Machine-learning estimates, not calculations

Within ML-predicted r²SCAN+rVV10, PrOI(001) (P4/nmm) deposited on RuSi(100) (P2₁3) is found to have a work of separation per unit area of 0.45 J/m2.